Estimated by a model fitted to DFT

{"compound": "Pmn21 AgCd2GaS4(100) on Fm-3m CdO(100)", "method": "ML-r2SCAN+rVV10", "work per unit area to separate the interface into two free surfaces [J/m^2]": 0.8}